Machine-learning estimates for materials that may not exist:

Within ML-G0W0 with spin-orbit coupling, InCdHgAgS4 in I-4, no. 82 is found to have an estimated band gap of 1.24 eV.
BiTlRb2F6 in R3, no. 146 was studied in ML-HSE06 hybrid DFT, where its estimated band gap equals 5.02 eV.
Within ML-HSE06 hybrid DFT, IrS2O8 in P-1 is found to have an estimated band gap of 1.57 eV.
Within ML-evGW0, Au2O3 in Pna21, no. 33 is found to have an estimated band gap of 2.48 eV.
MoZn4Li4P2O14 in P21/c, no. 14 was studied in ML-HSE06 hybrid DFT, where its estimated band gap equals 4.63 eV.
CuEr3GeS7 in P-1, no. 2 was studied in ML-GW (G₀W₀@HSE06) (remark: 4f levels left out), where its estimated band gap equals 3.03 eV.
Within ML-HSE06 hybrid DFT, LaBiO2F2 in P-1 is found to have an estimated band gap of 4.60 eV.
Within ML-HSE06 hybrid DFT, CeVSbO6 in P-31c is found to have an estimated band gap of 1.81 eV.
Within ML-HSE06 hybrid DFT, TiZr2Mg3N6 in C2/m, no. 12 is found to have an estimated band gap of 1.78 eV.
TiWSe2S2 in Pmma, no. 51 was studied in ML-HSE06+D3, where its estimated band gap equals 0.23 eV.
Be2RbH4Cl9 in I41/a, no. 88 was studied in ML-HSE06 hybrid DFT, where its estimated band gap equals 7.13 eV.
Within ML-DD-r2SCANH with spin-orbit coupling, VAgNa2Te4 in Fddd, no. 70 is found to have an estimated band gap of 1.23 eV.
Sn3Te2Se in Cmc21 was studied in ML-HSE06 hybrid DFT, where its estimated band gap equals 0.61 eV.
SnMg3Te4 in P2/c, no. 13 was studied in ML-HSE06 hybrid DFT, where its estimated band gap equals 0.94 eV.
Within ML-HSE06 hybrid DFT, CuNpCl5 in C2/c is found to have an estimated band gap of 1.86 eV.
Within ML-HSE06 hybrid DFT, Ce2HSe2F in P-6m2 is found to have an estimated band gap of 2.59 eV.
Within ML-HSE06 hybrid DFT, Ru2GaAs in P21 is found to have an estimated band gap of 0.18 eV.
Within ML-HSE06 with spin-orbit coupling, BaAsO3 in P21/c, no. 14 is found to have an estimated band gap of 5.50 eV.
Sc4SrO7 in Pmn21, no. 31 was studied in ML-HSE06 hybrid DFT, where its estimated band gap equals 5.02 eV.
Within ML-HSE06 hybrid DFT, Zn10Ni2Ca in Fmmm, no. 69 is found to have an estimated band gap of 0.00 eV.
Ge4Bi4Te6Se7 in Cmc21, no. 36 was studied in ML-HSE06 hybrid DFT, where its estimated band gap equals 0.70 eV.
Within ML-HSE06 hybrid DFT, V4Mg3Cs3F22 in P-1, no. 2 is found to have an estimated band gap of 1.85 eV.
Mg2CaNaCs2H9 in Pbam, no. 55 was studied in ML-HSE06 hybrid DFT, where its estimated band gap equals 4.04 eV.
Ti4C4O9 in P4/mbm, no. 127 was studied in ML-HSE06 hybrid DFT, where its estimated band gap equals 0.72 eV.
AlBeLuO4 in Pnma, no. 62 was studied in ML-HSE06 hybrid DFT, where its estimated band gap equals 6.70 eV.
Be2GePdAu4Se8 in P-1 was studied in ML-evGW0, where its estimated band gap equals 1.35 eV.
Within ML-HSE06 hybrid DFT, Pu2NaCs3I6Cl6 in Fm-3m, no. 225 is found to have an estimated band gap of 1.52 eV.
BaHfTe3 in C2/c was studied in ML-G0W0 with spin-orbit coupling, where its estimated band gap equals 0.78 eV.
Within ML-DD-RSH-CAM with spin-orbit coupling, BiZnAsSe in R3m, no. 160 is found to have an estimated band gap of 0.63 eV.
Within ML-HSE06 hybrid DFT, Ti3Li3Rb2KF18 in Pmm2, no. 25 is found to have an estimated band gap of 6.70 eV.
Cd2Nb2Mg3Hf3O16 in R-3m, no. 166 was studied in ML-HSE06 hybrid DFT, where its estimated band gap equals 4.13 eV.
Within ML-GW (G₀W₀@r2SCAN), Li2SiTe3 in Cmc21 is found to have an estimated band gap of 2.82 eV.